crystal	symmetry	functional	vibrational Helmholtz energy A_vib at 50 K [meV per atom]
Tl₄SiTeO₆	P-1, triclinic	ML-r²SCAN	53.5